Machine-learning estimates, not calculations

- Fd-3m YIr2(100) on Pm-3m FeRh(110): estimated r2SCAN+rVV10 interfacial work of separation 3.94 J m⁻²
- P4/mmm NbIr(101) on I41md TaP(001): estimated r2SCAN+rVV10 interfacial work of separation 4.85 J m⁻²
- I-42m Cu2HgSiTe4(103) on I-42d CuAlTe2(103): estimated r2SCAN+rVV10 interfacial work of separation 0.94 J m⁻²
- Fe$_{3}$Al (100) [Fm-3m] on top of CuAl (10-1) [C2/m]: estimated r2SCAN+rVV10 interfacial work of separation 3.59 J m⁻²
- C (100) [Fd-3m] on top of RbLaO$_{2}$ (10-14) [R-3m]: estimated r2SCAN+rVV10 interfacial work of separation 1.15 J m⁻²
- RuSb$_{2}$ (010) [Pnnm] on top of SrMg$_{2}$N$_{2}$ (0001) [P-3m1]: estimated r2SCAN+rVV10 interfacial work of separation 0.73 J m⁻²
- R-3m Y2C(0001) on Fm-3m CsF(100): estimated r2SCAN+rVV10 (remark: this method failed a lab check: work of separation) interfacial work of separation 0.53 J m⁻²
- P63/mmc AuSn(10-10) on I-42d MgGeAs2(001): estimated r2SCAN+rVV10 (remark: this method failed a lab check: work of separation) interfacial work of separation 1.29 J m⁻²